Surrogate-model predictions

| Formula | Method | Remark | Work of separation W_sep [J/m^2] |
|---|---|---|---|
| Bi3Se4(0001) [R-3m] deposited on FeAl6(001) [Cmcm] | surrogate r²SCAN+rVV10 | - | 1.5 |
| Ni5Ge3(110) [C2] deposited on GaN(111)A [F-43m] | surrogate r²SCAN+rVV10 | this method failed a lab check: work of separation | 2.8 |
| Pd(111) [Fm-3m] deposited on HoTe(100) [Fm-3m] | surrogate r²SCAN+rVV10 | - | 2.8 |
| Lu(0001) [P63/mmc] deposited on Rb2PtS2(011) [Immm] | surrogate r²SCAN+rVV10 | this method failed a lab check: work of separation | 1.2 |
| I4/mmm Ba2HfS4(001) on Pnma Ca2SiO4(100) | surrogate r²SCAN+rVV10 | - | 0.9 |
| YPt2(111) [Fd-3m] deposited on CoSi2(110) [Fm-3m] | surrogate r²SCAN+rVV10 | - | 3.5 |
| CdS(100) [F-43m] deposited on ZnTe(100) [F-43m] | surrogate r²SCAN+rVV10 | - | 1.5 |
| HoHg(100) [Pm-3m] deposited on SnO2(101) [P42/mnm] | surrogate r²SCAN+rVV10 | this method failed a lab check: work of separation | 4.9 |
| AgCoO2(10-10) [P63/mmc] deposited on AgAlSe2(101) [I-42d] | surrogate r²SCAN+rVV10 | - | 1.2 |
| WN(10-10) [P-6m2] deposited on TaB(111) [Cmcm] | surrogate r²SCAN+rVV10 | - | 3 |
| RuB2(001) [Pmmn] deposited on BAs(110) [F-43m] | surrogate r²SCAN+rVV10 | this method failed a lab check: work of separation | 2.5 |
| VB(010) [Cmcm] deposited on TaNi3(100) [Pmmn] | surrogate r²SCAN+rVV10 | - | 5.3 |
| ScNi2(110) [Fd-3m] deposited on Cr3C2(100) [Pnma] | surrogate r²SCAN+rVV10 | - | 4.3 |
| Sr(0001) [P63/mmc] deposited on InN(10-10) [P63mc] | surrogate r²SCAN+rVV10 | this method failed a lab check: work of separation | 2.1 |
| Im-3m Fe(100) on P-3m1 CaMg2Bi2(10-11) | surrogate r²SCAN+rVV10 | this method failed a lab check: work of separation | 1.6 |
| P4/mmm FeNi(100) on Pm-3m TmAu(110) | surrogate r²SCAN+rVV10 | - | 3.6 |
| Pm-3m ScF3(110) on P4/nmm PrOCl(001) | surrogate r²SCAN+rVV10 | - | 0.7 |
| ZrSiO4(110) [I41/amd] deposited on MnF2(101) [P42/mnm] | surrogate r²SCAN+rVV10 | - | 1.3 |
| Hf5Te4(110) [I4/m] deposited on MgAg(100) [Pm-3m] | surrogate r²SCAN+rVV10 | - | 1.2 |
| Zr3GeO8(001) [I-42m] deposited on CdUO4(010) [Cmmm] | surrogate r²SCAN+rVV10 | - | 0.9 |
| Hf3Si2(100) [P4/mbm] deposited on Ta3Al2C(100) [P4132] | surrogate r²SCAN+rVV10 | - | 5.1 |
| interface between Re(0001) and SiO2(0001) (quartz structure) | surrogate r²SCAN+rVV10 | this method failed a lab check: a work of adhesion's change between two substrates | 0.4 |
| P-6m2 NbN(10-12) on P6/mmm YSi2(11-20) | surrogate r²SCAN+rVV10 | - | 2.7 |
| I-42d CuGaS2(101) on Pm-3m SrTiO3(110) | surrogate r²SCAN+rVV10 | - | 0.6 |
| Na2Se(110) [Fm-3m] deposited on Sb2Se3(100) [Pnma] | surrogate r²SCAN+rVV10 | - | 0.3 |
| Cu2O(111) [Pn-3m] deposited on PbSe(110) [Fm-3m] | surrogate r²SCAN+rVV10 | - | 0.9 |
| Al(100) [Fm-3m] deposited on Sc4C3(110) [I-43d] | surrogate r²SCAN+rVV10 | this method failed a lab check: work of separation | 2.1 |
| Pm-3m FeNi3(100) on Fd-3m HfW2(100) | surrogate r²SCAN+rVV10 | - | 5.1 |
| PtIn2(110) [Fm-3m] deposited on LaRh2(110) [Fd-3m] | surrogate r²SCAN+rVV10 | - | 2.5 |
| P-3m1 SrMg2As2(0001) on P63/m Si3N4(10-10) | surrogate r²SCAN+rVV10 | - | 2.1 |
| ZrIr3(100) [Pm-3m] deposited on HfPdSn(100) [F-43m] | surrogate r²SCAN+rVV10 | this method failed a lab check: work of separation | 4.2 |
| Ag(100) [Fm-3m] deposited on NaN3(11-20) [R-3m] | surrogate r²SCAN+rVV10 | this method failed a lab check: work of separation | 0.4 |